Compound; Symmetry; Theory; Plasma frequency [eV]
ordered ScIn0.5Ga0.5; P4/mmm; ML-r2SCAN meta-GGA; 3.90
Pt3AsTe5; P31m; ML-r2SCAN meta-GGA; 3.71
V20Co9Ir3; P2_1/c; ML-r2SCAN meta-GGA; 1.96
Sr2Sn2Ge; C2/m; ML-r2SCAN meta-GGA; 2.52
GeSb6I2; P-3m1; ML-r²SCAN+rVV10; 0.93
La2Ir4AuSb3; P-4m2; ML-r2SCAN meta-GGA; 2.99
Li2Ti2O; C2/m; ML-r²SCAN+rVV10; 2.22
HfZrZn4Sb2; Cmcm; ML-r2SCAN meta-GGA; 2.83
CaRu2Si3; P42/nnm; ML-r2SCAN meta-GGA; 3.39
Hf3TaZn4Ga4Cu7; Cmmm; ML-r2SCAN meta-GGA; 3.67
La2Sn7; Fmmm; ML-r2SCAN meta-GGA; 4.50
BaMgSn2; Pnma; ML-r2SCAN meta-GGA; 1.64
Pt2AuSi4; R-3m; ML-r2SCAN meta-GGA; 5.81
RbCa5In10Sn5; P-6m2; ML-r2SCAN meta-GGA; 3.02
Mn3Sb4Te4Au; I-4; ML-r2SCAN meta-GGA; 2.10
Fe3As4IrPt4; P6/mmm; ML-r2SCAN meta-GGA; 2.77
Y2PdPt3Ga4; P-4m2; ML-r2SCAN meta-GGA; 4.62
HoIrIn; P-62m; ML-r2SCAN meta-GGA; 3.33
La9Ge9PtAu2; Imm2; ML-r2SCAN meta-GGA; 1.72
Ga2Sn4IrPt13; Cmmm; ML-r2SCAN meta-GGA; 2.76
Rh3PdSn2; Pmc2_1; ML-r2SCAN meta-GGA; 2.73
As2PPdRuW8; R-3m; ML-r2SCAN meta-GGA; 3.45
LuCu6In6; Immm; ML-r2SCAN meta-GGA; 5.23
La8RhGe5; P4mm; ML-r2SCAN meta-GGA; 1.45